Machine-learning estimates, not calculations

Q: What does surrogate r2SCAN+rVV10 give for a SrPd2(100)/iron disulfide (100) junction (remark: this method failed a lab check: work of separation)?
A: The interface separation energy is 1.74 J/m2.